Surrogate-model predictions

| crystal | functional | remark | work of separation [J m-2] |
|---|---|---|---|
| rhombohedral InF₃(0001) covered by cubic Rb₂Te(111) | ML-estimated r²SCAN+rVV10 | - | 0.5 |
| cubic NiAl(110) covered by hexagonal Co(101̄0) | ML-estimated r²SCAN+rVV10 | - | 3.7 |
| hexagonal Pt₂Ge(101̄0) covered by cubic Ni(110) | ML-estimated r²SCAN+rVV10 | - | 3.7 |
| P42/n Zr3Ge(100) on P-4m2 AlInP2(001) [zincblende (100)] | ML-estimated r²SCAN+rVV10 | this method failed a lab check: work of separation | 2.7 |